La$_{5}$Ge$_{3}$N(101) surface [P4/ncc] / ML-DFT-PBEsol / work function φ 2.67 eV